Estimated by a model fitted to DFT

Calculations on a P6₃/mmc Mg (0001)/F4̄3m InP (110) stack with surrogate r2SCAN+rVV10 (remark: this method failed a lab check: work of separation) yield an ideal work of separation (W_sep) of 1.1 J/m^2.
With surrogate r2SCAN+rVV10, we obtain for a Fd3̄m ScNi₂ (100)/P2₁ HfZrO₄ (001) [ferroelectric hafnia (100)] stack (remark: this method failed a lab check: work of separation) an ideal work of separation (W_sep) of 2.5 J/m^2.
With surrogate r2SCAN+rVV10, we obtain for an Im3̄m Mo (111)/I4₁/amd YSi₂ (101) stack an ideal work of separation (W_sep) of 4.3 J/m^2.
Calculations on a Fm3̄m Ir₂P (111)/Pnma GeS (100) stack with surrogate r2SCAN+rVV10 (remark: this method failed a lab check: work of separation) yield an ideal work of separation (W_sep) of 1.6 J/m^2.
With surrogate r2SCAN+rVV10, we obtain for a P4̄m2 AlInP₂ (001) [zincblende (100)]/R3̄m NaInS₂ (101̄4) stack an ideal work of separation (W_sep) of 0.8 J/m^2.
Calculations on a Pm3̄m NbIr₃ (110)/I4̄2d CuGaSe₂ (110) stack with surrogate r2SCAN+rVV10 (remark: this method failed a lab check: work of separation) yield an ideal work of separation (W_sep) of 2.8 J/m^2.
Calculations on an I4/mmm La₂BiO₂ (103)/Pnma Cr₃C₂ (001) stack with surrogate r2SCAN+rVV10 yield an ideal work of separation (W_sep) of 2 J/m^2.
With surrogate r2SCAN+rVV10, we obtain for a C2/m Nb₆C₅ (110)/P6₃/mmc MoTe₂ (0001) stack (remark: this method failed a lab check: work of separation) an ideal work of separation (W_sep) of 1.1 J/m^2.
Calculations on a Pm3̄m MgAg (110)/Pm3̄m ThTe (111) stack with surrogate r2SCAN+rVV10 yield an ideal work of separation (W_sep) of 1.6 J/m^2.
Calculations on I-43m Li3NbO4(100) on P4/nmm AgLaOS(001) with surrogate r2SCAN+rVV10 yield an ideal work of separation (W_sep) of 0.7 J/m^2.
Calculations on a Fd3̄m LaRh₂ (110)/Pm3̄m HfIr₃ (100) stack with surrogate r2SCAN+rVV10 yield an ideal work of separation (W_sep) of 4.2 J/m^2.
With surrogate r2SCAN+rVV10, we obtain for Fm-3m Pd(100) on P6/mmm YSi2(10-10) an ideal work of separation (W_sep) of 5.1 J/m^2.
Calculations on the Pd (001)/O-terminated PdCoO₂ (0001) interface with surrogate r2SCAN+rVV10 (remark: this method has passed no lab check, and failed one on pairs that react) yield a separation work of 2.5 J/m^2.
With surrogate r2SCAN+rVV10, we obtain for an Im3̄m Fe (110)/P4/mbm Ta₃B₂ (100) stack an ideal work of separation (W_sep) of 5 J/m^2.
Calculations on a Pnma Ca₃SiO (110)/P6₃/mmc InGaO₃ (0001) stack with surrogate r2SCAN+rVV10 yield an ideal work of separation (W_sep) of 2.3 J/m^2.
With surrogate r2SCAN+rVV10, we obtain for a P4/mbm YB₄ (100)/I4₁/amd YPO₄ (100) stack (remark: this method failed a lab check: work of separation) an ideal work of separation (W_sep) of 1.2 J/m^2.